These calculated values have been blurred a little, so none is exact.

In approximate r2SCAN meta-GGA, the E(Ga site, 8th atomic layer of GaSb) − E(main interface site) associated with Si in place of Ga at the interface of InAs on GaSb(001) (1.33×10¹⁴ per cm²) is about 0.0 eV.
The approximate r2SCAN+rVV10 with HSE06 band edges value of the valence-band offset (MgSe2 minus GaN) for Pa-3 MgSe2(100) on F-43m GaN(100) is 1.68 eV.
Question: For TiTe2(0001) [P-3m1] on Te(10-10) [P3121] (remark: this method failed a lab check: work of separation), what is the work of separation per unit area in approximate r2SCAN+rVV10? Answer: 0.3 J/m2.
For Si incorporated on the Hf sublattice next to W incorporated on the Hf sublattice in monoclinic HfO2, approximate HSE06 hybrid DFT gives the E_bind (neutral pair from neutral constituents, positive means attraction) as -0.2 eV.
[approximate HSE06 hybrid DFT] The E_bind (E_F at midgap, positive means attraction) for Ca incorporated on the Zr sublattice next to Ta incorporated on the Zr sublattice in monoclinic ZrO2 is 0.77 eV.
Going by approximate r2SCAN meta-GGA, the highest saddle-point energy for solute jumps for vacancy-mediated N diffusion on the O sublattice in θ-Al2O3 (#12, 1- charge state) (remark: At the highest saddle the closed shell isn't the lowest electronic state) should be about 4.1 eV.
The vacancy formation energy E_f that approximate r2SCAN meta-GGA assigns to vacancy-mediated Zr diffusion on the Au sublattice in Au is about 0.22 eV.
Checked the approximate r2SCAN meta-GGA Gibbs energy of GB segregation for lead in copper at 700 K and got about -0.5 eV.
If you need the 3D migration barrier for Br migration by the interstitial mechanism in ZnTe (F-43m, zinc-blende, charge -1), approximate HSE06 hybrid DFT gives about 1.45 eV.
The approximate r2SCAN+rVV10 with HSE06 band edges prediction for the conduction-band offset (Sb2Te3 minus WSSe) of monolayer Sb2Te3 stacked on monolayer WSSe is -1.32 eV.
Property: metastable transition level ε(+1/+2) measured from the VBM; system: an O self-interstitial in HfZrO4 (#7, an ordered alloy) (remark: the host may rearrange around O_i(+2)); approximate HSE06 hybrid DFT value: 1.03 eV.
The E_bind (neutral pair from neutral constituents, positive means attraction) for a vacancy of Zr next to interstitial H in ZrSiO4 (I41/amd) (remark: the host may rearrange around v_Zr–H_i(0); the host may rearrange around v_Zr(0)), according to approximate HSE06 hybrid DFT, is 6.47 eV.
The value we adopt for the approximate r2SCAN meta-GGA activation barrier for 3D migration (upper bound) of Cu migration by the interstitial mechanism in HfSiO4 (I41/amd, zircon-type, charge +2, unpaired electrons: 1) is 2.5 eV.
The approximate r2SCAN with HSE06 band edges data give the electron Schottky barrier for HfB2 on AlGaN2(000-1) (remark: this method failed its lab check) as 3.50 eV.
Applied to CdSe(100) [F-43m] deposited on BaTiO3(100) [Amm2], approximate r2SCAN+rVV10 with HSE06 band edges gives the valence-band offset (CdSe minus BaTiO3) as 2.27 eV.
We report the approximate r2SCAN+rVV10 with HSE06 band edges valence-band offset (AlGaN2 minus InTaO4) for AlGaN2(010) [Pmc21] [wurtzite (10-10)] deposited on InTaO4(010) [P2/c] as 1.65 eV.
The approximate r2SCAN+rVV10 prediction for the unrelaxed W_sep of monolayer ZrS3 on PdTe2 is about 0.47 J/m2.
[approximate HSE06 hybrid DFT] The metastable transition level ε(-1/0) measured down from the CBM for Be on Ga's site next to a vacancy of O in beta-Ga2O3 (C2/m) is about 1.10 eV.
